Machine-learning estimates, not calculations

Within ML-estimated r²SCAN+rVV10, RuB2 (001) (Pmmn) on a ZrC (100) (Fm-3m) substrate is found to have a work of interfacial separation of 2.44 J/m².
Within ML-estimated r²SCAN+rVV10, Ag (100) (Fm-3m) on a FeAl6 (001) (Cmcm) substrate is found to have a work of interfacial separation of 2.07 J/m².
Within ML-estimated r²SCAN+rVV10, La (111) in contact with MoO2 (100) (tugarinovite structure) (remark: this method has passed no lab check, and failed one on pairs that react) is found to have a work of separation (WoS) of 2.57 J/m².
Within ML-estimated r²SCAN+rVV10, RbDyS2 (10-11) (R-3m) on a NaHoS2 (10-14) (R-3m) substrate is found to have a work of interfacial separation of 0.4 J/m².
C2/m AlNbO4(001) on R3m MoS2(0001) was studied in ML-estimated r²SCAN+rVV10, where its work of interfacial separation equals 0.37 J/m².
Cmce P(010) on Im-3 IrSb3(110) was studied in ML-estimated r²SCAN+rVV10, where its work of interfacial separation equals 1.07 J/m².
Within ML-estimated r²SCAN+rVV10, Ru (10-11) (P63/mmc) on a Li2ZrF6 (20-21) (P-31m) substrate (remark: this method failed a lab check: work of separation) is found to have a work of interfacial separation of 0.31 J/m².
Within ML-estimated r²SCAN+rVV10, Pt (001) in contact with MoC (10−11) (tungsten carbide structure) (remark: this method has passed no lab check, and failed one on pairs that react) is found to have a work of separation (WoS) of 4.87 J/m².
Within ML-estimated r²SCAN+rVV10, Im-3m K(100) on Pm-3m LaSn3(100) is found to have a work of interfacial separation of 0.91 J/m².
Within ML-estimated r²SCAN+rVV10, NdCd (100) (Pm-3m) on an In (110) (I4/mmm) substrate is found to have a work of interfacial separation of 1.92 J/m².
Within ML-estimated r²SCAN+rVV10, BaO2 (110) (I4/mmm) on a CdCl2 (0001) (R-3m) substrate is found to have a work of interfacial separation of 0.32 J/m².
WB (001) (I41/amd) on a HfGe2 (001) (Cmcm) substrate was studied in ML-estimated r²SCAN+rVV10, where its work of interfacial separation equals 2.84 J/m².
CuInS2 (110) (I-42d) on an AgBr (110) (Fm-3m) substrate was studied in ML-estimated r²SCAN+rVV10, where its work of interfacial separation equals 0.77 J/m².
Ni3N (11-21) (P6322) on a CdAs2 (100) (I4122) substrate was studied in ML-estimated r²SCAN+rVV10 (remark: this method failed a lab check: work of separation), where its work of interfacial separation equals 1.93 J/m².
Cmcm CaTi2O4(010) on P63/m Ba4Ta2O9(0001) was studied in ML-estimated r²SCAN+rVV10 (remark: this method failed a lab check: work of separation), where its work of interfacial separation equals 0.84 J/m².
Within ML-estimated r²SCAN+rVV10, Cmcm Zr3AlN(001) on P4/mmm FePt(001) is found to have a work of interfacial separation of 4.29 J/m².